Learned estimates of DFT results for known or invented materials (not simulated directly).

With ML-DFT-r2SCAN, we obtain for Ag4GaAl3 (space group C2/m, no. 12) a heat of formation of 0.0 eV atom⁻¹.
With ML-DFT-r2SCAN, we obtain for Bi5PS6 (space group C2/m, no. 12) (temperature: 300) an average lattice thermal conductivity κL at 300 K without isotope scattering (Boltzmann transport equation, r2SCAN) of 1.1 W m-1 K-1.